Formula; Space group; Theory; Remark; Result
Zn3Be2O5; P3; ML-r²SCAN; -; εs 8.6
LiYF₄(112) (scheelite structure)/AgMg(110) interface; -; ML-r²SCAN+rVV10; this method failed a lab check; work of separation 0.56 J m⁻²